Within ML-r2SCAN+rVV10 with HSE06 band edges, Rh(111) on TiO2-ended BaTiO3(001) (cubic perovskite structure) is found to have an electron Schottky barrier of 0.33 eV.
YSe/CdTe(001) was studied in ML-r2SCAN with HSE06 band edges (remark: this method failed a lab check), where its electron Schottky barrier equals 0.28 eV.
Within ML-r2SCAN+rVV10, VSe2/PtSe2 monolayer is found to have a rigid work of separation of 0.30 J/m².
Within ML-r²SCAN, tetragonal In4O5 (I4cm) is found to have a formation energy of -1.59 eV atom⁻¹.
non-crystalline Si-N-Ta-H (24 at.% N, 20 at.% Ta and 16 at.% H, balance Si, ρ = 2.176 g/cm³) was studied in ML-r2SCAN+rVV10 (remark: a learned potential made the glass), where its modulus of elasticity in tension equals 123 GPa.
Within ML-r2SCAN and r2SCAN+rVV10, triclinic MgAg2SiTe4 (P-1) is found to have a high-frequency dielectric constant of 7.92.
Mg-terminated cubic perovskite-type KMgF3(001) covered by Rh(001) was studied in ML-r2SCAN+rVV10 with HSE06 band edges, where its electron Schottky barrier equals 4.88 eV.
spinel-type MgGa2O4(001) covered by W(110) was studied in ML-r2SCAN+rVV10 with HSE06 band edges, where its electron Schottky barrier equals 1.22 eV.
amorphous Ta62Ni38 oxide was studied in ML-r2SCAN with HSE06's shift (remark: a learned potential made the glass; this method failed a lab check), where its predicted optical gap E_opt from Tauc extrapolation equals 4.56 eV.
rhombohedral AgScO2 (R-3m) was studied in ML-r²SCAN, where its conduction-band effective mass equals 0.67 m_0.
Within ML-r2SCAN+rVV10 with HSE06 band edges, a cubic ZrIr3(111)/hexagonal WSe2(0001) Schottky contact (remark: this method failed a lab check) is found to have an electron Schottky barrier of 0.50 eV.
an amorphous SiO2/HfO2 gate stack with 75% Po–25% C oxide dipole layer was studied in ML-r²SCAN (remark: a learned potential made the glass; this method failed a lab check; the HfO2 is largely crystalline), where its V_t shift equals -0.958 V.
Within ML-r²SCAN, tetragonal La4ON (P4/nmm) is found to have a bulk modulus B of 65 GPa.
the Si1−xGex (x = 0.84375)/Si1−xGex (x = 0.59375) heterojunction on Si0.5625Ge0.4375(110) was studied in ML-HSE06 + SOC (remark: this method failed a lab check), where its valence-band edge of the first layer above that of the second layer equals 0.26 eV.
Within ML-r²SCAN, a dilute Al solute in Rh (Im-3m) is found to have a solution energy relative to the elemental solute of -2.11 eV.
Within ML-r2SCAN with HSE06 band edges, an interstitial Ga atom (Ga_i) in orthorhombic SnSr2 (Pnma) (at the chemical potential limit most favorable to the defect) (remark: further charges may be stable) is found to have a formation energy ΔE_f with the Fermi level at the center of the bandgap of 1.44 eV.